Surrogate-model predictions

crystal; theory; remark; interfacial work of separation [J/m²]
CaF₂(110) on top of cubic CuI(110); ML-r²SCAN+rVV10; -; 0.24
YZn(100) on top of monoclinic HfZrO₄(001) [ferroelectric hafnia (100)]; ML-r²SCAN+rVV10; this method failed a lab check: work of separation; 3.04